Compound; Symmetry; System; Functional; Remark; Result
orthorhombic MgCa2O2S; No. 36; (021) slab, from the bulk band edges; ML-r²SCAN+rVV10; -; ionization energy 4.66 eV
Ag2NiBiS4; I-4; (100) surface; ML-DFT-r2SCAN; -; surface energy 0.36 J/m2
tetragonal Si2CSe2; No. 119; temperature: 300; ML-r²SCAN+rVV10; -; mean lattice thermal conductivity with one isotope of each element at 300 K by the Boltzmann equation in r2SCAN 60 W/(m K)
orthorhombic CuAsTeSe; No. 62; selenium vacancy; ML-r²SCAN+rVV10 with HSE06 band edges; further charges may be stable; transition level above valence band (+1/0) 0.22 eV
hexagonal Mg2Cr3N5; No. 194; (11-20) slab; ML-DFT-r2SCAN; -; work function 4.24 eV
trigonal NaCaGa4Ag4; No. 164; -; ML-DFT-PBEsol; -; predicted band gap 0.00 eV
amorphous Si0.53Al0.47O0.883N0.588; -; -; ML-DFT-r2SCAN; a learned potential made the glass; predicted gap with tail states 3.44 eV
tetragonal La2NH3; No. 122; -; ML-DFT-HSE06; -; predicted band gap 2.51 eV
orthorhombic Sr3Sc5Zn2Ge6; No. 72; -; ML-DFT-r2SCAN; -; bulk modulus 63 GPa
monoclinic Pb2(O2)F2; No. 12; -; ML-DFT-r2SCAN; -; static permittivity 17.7
cubic SiOsMn2; No. 225; -; ML-DFT-r2SCAN; -; shear modulus 97 GPa
rhombohedral Ga8Se9S3; No. 167; -; ML-GW (G₀W₀@r²SCAN); -; predicted band gap 2.49 eV
rhombohedral Cs3SrCe3S8; No. 166; -; ML-DFT-HSE06; -; predicted band gap 0.03 eV
orthorhombic Mg3Ir4Ge4; No. 71; -; ML-DFT-r2SCAN; -; shear modulus 53 GPa
Nb3Sn on c-BN(001); -; -; ML-DFT-r2SCAN; -; interface energy 3.47 J/m²
amorphous Ga8Si27Se65 (at.%); -; -; an ML model of a learned potential; -; density 3.33 g/cm³